Approximate values: calculated results with some random noise added.

We report the approximate HSE06 complex binding energy for neutral defects (energy released on pairing) for La on Zr's site next to interstitial H in ZrSiO4 (I41/amd) as about 5.87 eV.
Applied to the (C_Al–F_O) defect complex in corundum (aluminum(III) oxide) (remark: C_Al–F_O can rearrange into a lower defect), approximate HSE06 gives the complex binding energy for neutral defects (energy released on pairing) as 4.16 eV.
The table lists the approximate HSE06 + spin-orbit coupling Ec(Al0.875Ga0.125N) - Ec(AlN) for the AlN/AlxGa1−xN (x = 0.875) heterojunction, pseudomorphic on AlN(10−10) as about -0.18 eV.
Within the approximate r2SCAN approximation, the segregation energy from bulk GaAs for Ge_Al or Ge_Ga at the Al0.5Ga0.5As/GaAs(001) interface (0.78×10¹⁴ per cm²) takes the value -0.04 eV.
Evaluating the Ec(In2Se3-oct) - Ec(HfS3) for an In2Se3-oct/HfS3 van der Waals heterostructure with approximate r²SCAN+rVV10 with HSE06 band edges gives about -0.87 eV.
In the approximate r²SCAN (Ansatz, unrelaxed, k points: 3, spin orbit: False) description of the In_Si impurity at film site 10 in wide sample 6 of the Si/a-Ti0.50Si0.50 interface (local coordination 5 Ti + 3 Si), the change in electron Schottky barrier height is 0.0 eV.
For the work of separation for ScSb(100) [Fm-3m] grown on ZnSe(110) [F-43m] (remark: this method failed a lab check: work of separation), the approximate r²SCAN+rVV10 value is 0.21 J m-2.
Method: approximate HSE06; property: max. ETS over solute jumps; structure: diffusion of the F_O-V_O complex in zirconium(IV) oxide (P42/nmc, tetragonal, +3 charge state) (remark: The guest and the vacancy have formal charges of one sign, so they may repel, and be kept together only by the definition); value: about 0.05 eV.
Turning to Mg migration by the vacancy mechanism in ZnTe (F-43m, zinc-blende, on Zn's site, paired with a vacancy of Zn, charge -2), the approximate r2SCAN barrier to long-range migration in three dimensions amounts to about 1.5 eV.
The change in the band discontinuities ΔEv and ΔEc (In0.5Al0.5As minus In0.5Ga0.5As) obtained with approximate HSE06 for P_As at the In0.5Al0.5As/In0.5Ga0.5As(001) interface (1.44×10¹⁴ per cm²) is about 0.01 eV.
